A fitted model's guesses for materials that may not exist

formula	symmetry	theory	DOS effective mass md* of the conduction band [m0]
Mn2PtO6	P-31m, No. 162	ML-r2SCAN+U+rVV10	2.9